Neural-network predictions for possibly hypothetical materials (not simulated directly):

Task: estimate the ML-r2SCAN meta-GGA result for Al2Ga4Fe9C6 [F-43m].
Answer: B0 161 GPa

Task: estimate the ML-DD-RSH-CAM result for substitutional F on the S site (FS) in BiRhS [P2_13] (remark: further charges may be stable).
Answer: trap level Et − Ev (1+/0) 0.82 eV

Task: estimate the ML-r²SCAN+rVV10 result for a film of Rh(001) on TaN-terminated tungsten carbide-type TaN(10−11) (remark: this method failed a lab check).
Answer: interface separation energy 4.55 J m⁻²

Q: What does ML-r²SCAN+rVV10 give for Fm-3m Pd(110) on top of Fm-3m CaSe(100) (remark: this method failed a lab check)?
A: The work of separation per unit area is 1.69 J m⁻².